Machine-learning estimates, not calculations

Formula, Theory, Remark, Work of interfacial separation [J/m2]
CsCl(110) with a TaSi2(10-10) overlayer, estimated r2SCAN+rVV10, this method failed a lab check: work of separation, 0.79
P6/mmm NdGa2(0001) on I4/mmm MoSi2(101), estimated r2SCAN+rVV10, -, 3.04
Re(0001) with an Y2BiO2(101) overlayer, estimated r2SCAN+rVV10, -, 1.79
CaCN2(01-12) with a Sr2PdO3(001) overlayer, estimated r2SCAN+rVV10, -, 0.82